Estimates for ideal, clean interfaces

According to ML-r2SCAN+rVV10, an orthorhombic PdSe2 (001)/trigonal BaZnO2 (01-12) stack has a W_sep of 0.8 J/m2.
At the ML-r2SCAN+rVV10 level, a tetragonal TiGa3 (001)/hexagonal Ti (0001) stack shows a W_sep of 4.2 J/m2.
At the ML-r2SCAN+rVV10 level, a tetragonal NbP (001)/tetragonal Hf2Ge (101) stack shows a W_sep of 4.1 J/m2.
According to ML-r2SCAN+rVV10, the Os (0001)/NaTaO3 (001) interface (remark: this method failed a lab check: a work of adhesion's change between two substrates) has a W_sep of 1.1 J/m2.
According to ML-r2SCAN+rVV10, a tetragonal W5Si3 (110)/trigonal SiO2 (10-11) stack (remark: this method failed a lab check: work of separation) has a W_sep of 2.7 J/m2.
At the ML-r2SCAN+rVV10 level, a cubic SnTe (110)/tetragonal KAgO (101) stack shows a W_sep of 0.5 J/m2.
At the ML-r2SCAN+rVV10 level, a tetragonal Ta2Ni (211)/hexagonal Ti (10-11) stack shows a W_sep of 4.6 J/m2.
At the ML-r2SCAN+rVV10 level, a cubic Au (111)/rhombohedral CaPdF6 (01-12) stack (remark: this method failed a lab check: work of separation) shows a W_sep of 0.6 J/m2.
According to ML-r2SCAN+rVV10, a tetragonal SrNb4O6 (001)/orthorhombic BaGeO3 (001) stack (remark: this method failed a lab check: work of separation) has a W_sep of 1 J/m2.
According to ML-r2SCAN+rVV10, a hexagonal Ru (0001)/cubic HoMg (110) stack has a W_sep of 3.6 J/m2.
At the ML-r2SCAN+rVV10 level, I4/mcm W5Si3(100) on P213 OsSi(100) (remark: this method failed a lab check: work of separation) shows a W_sep of 4.1 J/m2.
According to ML-r2SCAN+rVV10, a cubic BaMoO3 (110)/orthorhombic Ca2SnO4 (010) stack (remark: this method failed a lab check: work of separation) has a W_sep of 2.1 J/m2.
According to ML-r2SCAN+rVV10, a W (110) [Im-3m]/tetragonal CoPt (101) stack has a W_sep of 5.1 J/m2.
At the ML-r2SCAN+rVV10 level, a monoclinic Ni3Sn4 (001)/hexagonal WC (10-10) stack shows a W_sep of 3 J/m2.
At the ML-r2SCAN+rVV10 level, a rhombohedral B (01-12)/cubic Ar (110) stack shows a W_sep of 0.2 J/m2.
At the ML-r2SCAN+rVV10 level, the Re (0001)/B-terminated AlB2 (0001) interface (remark: this method has passed no lab check, and failed one on pairs that react) shows a W_sep of 4.3 J/m2.
At the ML-r2SCAN+rVV10 level, a monoclinic Nb2Se (100)/trigonal Ti3O (10-10) stack shows a W_sep of 2.5 J/m2.
At the ML-r2SCAN+rVV10 level, a cubic Ag (110)/tetragonal InGaSb2 (100) [zincblende (110)] stack (remark: this method failed a lab check: work of separation) shows a W_sep of 1.2 J/m2.
At the ML-r2SCAN+rVV10 level, the Pb (111)/BeO (11−20) interface (remark: this method failed a lab check: a work of adhesion's change between two substrates) shows a W_sep of 0.4 J/m2.
At the ML-r2SCAN+rVV10 level, a tetragonal Pd4S (100)/rhombohedral CaGa2As2 (10-14) stack (remark: this method failed a lab check: work of separation) shows a W_sep of 2.1 J/m2.
At the ML-r2SCAN+rVV10 level, a rhombohedral B13C2 (0001)/rhombohedral AgScO2 (0001) stack (remark: this method failed a lab check: work of separation) shows a W_sep of 2.2 J/m2.
At the ML-r2SCAN+rVV10 level, P4/mcc NbTe4(111) on Im-3m W(110) shows a W_sep of 2.6 J/m2.
According to ML-r2SCAN+rVV10, P63/mmc Pt2Si3(10-10) on Im-3m W(100) has a W_sep of 4.7 J/m2.
According to ML-r2SCAN+rVV10, a hexagonal CrSb (0001)/cubic Mo3Ga (111) stack has a W_sep of 4.2 J/m2.